# Machine-learning estimates for real and hypothetical materials

With ML-r2SCAN, we obtain for F6GaRb3 in #14 an effective mass of holes of 32.2 m0. With ML-r2SCAN, we obtain for AgGaS3Zn in #2 an effective mass of holes of 1.14 m0. With ML-r2SCAN, we obtain for caesium hexafluoroantimonate in #148 an effective mass of holes of 28.7 m0. With ML-r²SCAN+rVV10, we obtain for H20C12S3Cl36O in #114 an effective mass of holes of 12.4 m0. With ML-r²SCAN+rVV10, we obtain for B14H10O4P2 in #2 an effective mass of holes of 5.6 m0. With ML-r2SCAN, we obtain for ordered Ge0.2Si0.8C in #82 an effective mass of holes of 0.72 m0. Calculations on Ag5LaS4 in #71 with ML-r²SCAN+rVV10 yield an effective mass of holes of 0.58 m0. Calculations on Ga4Ge3O24Sb4Si in #25 with ML-r²SCAN+rVV10, averaged at 300 K yield an avg. mh* of 1.85 m0. Calculations on Nd2Se5Si in #1 with ML-r2SCAN yield an effective mass of holes of 0.94 m0. With ML-r²SCAN+rVV10, we obtain for CdCsLiSe2 in #119 an effective mass of holes of 1.10 m0. With ML-r2SCAN, we obtain for Cl6LaNa3 in #14 an effective mass of holes of 5.8 m0. Calculations on Gd2MoO12Te3 in #2 with ML-r2SCAN yield an effective mass of holes of 4.3 m0. With ML-r²SCAN+rVV10, we obtain for AmCl6LiRb2 in #15 an effective mass of holes of 11.7 m0. Calculations on AuBrCl2K in #12 with ML-r²SCAN+rVV10 yield an effective mass of holes of 0.45 m0. Calculations on AgPbZrVO6 in R3m with ML-r2SCAN yield an effective mass of holes of 1.98 m0. Calculations on USnGeMoS6O in P-1 with ML-r2SCAN yield an effective mass of holes of 2.68 m0. Calculations on F5KLiTi in #129 with ML-r²SCAN+U yield an effective mass of holes of 25.0 m0. Calculations on Al2Au2S3Se in #5 with ML-r²SCAN+rVV10 yield an effective mass of holes of 0.97 m0. With ML-r²SCAN+rVV10, we obtain for Br2PdSe2W in #156 an effective mass of holes of 1.30 m0. Calculations on C26H36N2O4 in #2 with ML-r²SCAN+rVV10 yield an effective mass of holes of 10.4 m0. Calculations on Zr(TeO4)2 in Pnma with ML-r²SCAN+rVV10, averaged at 300 K yield an avg. mh* of 3.3 m0. With ML-r²SCAN+U, we obtain for B4Ca3Ni3O16 in #36 an effective mass of holes of 8.0 m0. Calculations on As6CCa16S3Se2 in #2 with ML-r²SCAN+rVV10 yield an effective mass of holes of 1.40 m0. Calculations on Cs4Mn4Se3Te9U4 in #2 with ML-r²SCAN+rVV10 yield an effective mass of holes of 7.6 m0. With ML-r²SCAN+rVV10, we obtain for C10H9V3OS in #2 an effective mass of holes of 12.8 m0. Calculations on FrLiSe2Zn in #119 with ML-r²SCAN+rVV10 yield an effective mass of holes of 1.15 m0. Calculations on Cl4NaNbO in #5 with ML-r²SCAN+rVV10 yield an effective mass of holes of 3.6 m0. With ML-r²SCAN+U, we obtain for Mg3O20Pa9 in #1 an effective mass of holes of 14.2 m0. Calculations on CsH8N3 in #20 with ML-r²SCAN+rVV10 yield an effective mass of holes of 6.9 m0. With ML-r²SCAN+U, we obtain for CoCu8O6 in #185 an effective mass of holes of 5.3 m0. Calculations on MgO24P6V5 in #1 with ML-r²SCAN+U yield an effective mass of holes of 25.8 m0. With ML-r²SCAN+rVV10, we obtain for AgKSe3Zr in #2 an effective mass of holes of 0.67 m0.